Estimates, from a fitted model

# ML-estimated bulk modulus [GPa]; ML-estimated highest zone-center phonon frequency [cm⁻¹]; ML-estimated Young's modulus [GPa]
Ru3Si = 278 310 310
Er2Si4As6C = 68 610 110
Ho4Zr3O12 = 167 780 230
Rb2Ge4Pb3O12 = 44.8 880 62
Ag0.48Pd0.52Se2 = 43.5 250 46
PtCoFe2 (No. 139) = 175 260 180
Mo4Ga3Cr2C3 = 204 650 240
V0.95Ti0.05FeP = 199 450 300
CrSrH2O5 = 46.9 2200 53
PbCd3Cs10Cl18 = 15.2 250 19
TbGeRh0.9Cr0.1 = 121 250 140
osmium tetrabromide (OsBr4) = 13.0 290 20
Ru4Al12Ce = 130 430 190
Ca3AgSbO6 = 119 690 140
YbMn2As2 = 55 230 90
AgS1.6Se0.4 = 32.1 420 30
NdFeAsO0.85F0.15 (No. 129) = 96 470 120
Be6K10O11 = 51 930 57
La3H7Pd2 = 75 1200 90
TiNiNbC = 199 660 260
SbCClO2 = 20.3 1500 28
Y0.992Nd0.008As0.994P0.006O4 (No. 141) = 138 900 150
magnesium peroxide (MgO2) = 151 890 230
Cu0.3Fe2.7O4 = 188 680 170
Cu0.15Ag2.85RuS4 = 52 410 38
Nb7Ni6 = 208 330 240
Si0.11Pd0.89 = 186 270 140
Ca0.0108Mg0.2042Fe0.762O = 154 540 160
CeSn14Sb12Ru10 = 107 250 150
F = 4.01 1100 9
Sm0.15Ce0.05Pr0.3Sr0.5MnO3 = 160 670 200
Al0.8Co6.32V0.0352W0.8448 = 208 310 260